Properties predicted by machine learning for known or invented materials (not simulated directly).

ML-r2SCAN+U+rVV10 run on K₇Mn₃Cr₂Cl₁₈ (101̄4) surface (R3̄m, No. 166) finished: ionization energy = 5.22 eV
ML-DFT-r2SCAN run on PbCrIO₆ (0001) surface (P312, No. 149) finished: ionization energy = 4.72 eV
ML-DFT-r2SCAN run on RbBeSb (P63/mmc), (11-24) surface finished: ionization energy = 3.53 eV
ML-DFT-PBEsol run on Ba₃Lu₂O₆ (001) surface (I4/mmm, No. 139) finished: ionization energy = 4.16 eV
ML-DFT-r2SCAN run on ZnBe₃Se₄ (213) surface (I4̄2m, No. 121) finished: ionization energy = 6.17 eV
ML-DFT-r2SCAN run on As₄RuPt (110) surface (C2/m, No. 12) finished: ionization energy = 5.04 eV
ML-DFT-r2SCAN run on Y₃AgSnS₇ (0001) surface (P6₃, No. 173) finished: ionization energy = 5.77 eV
ML-DFT-r2SCAN run on Cs₃Sr₂Hf₃Al₂TlO₁₃ (110) surface (Ama2, No. 40) finished: ionization energy = 4.37 eV
ML-DFT-r2SCAN run on Na₃P₃WC₅N₃ (001) surface (P1̄, No. 2) finished: ionization energy = 4.30 eV
ML-r2SCAN+rVV10 run on LiHfO₂F (101) surface (P4/mmm, No. 123) finished: ionization energy = 6.90 eV
ML-DFT-r2SCAN run on MoSi₂O₇ (100) surface (P4bm, No. 100) finished: ionization energy = 7.84 eV
ML-r2SCAN+rVV10 run on CoRhO₃ (112̄0) surface (R3c, No. 161) finished: ionization energy = 5.71 eV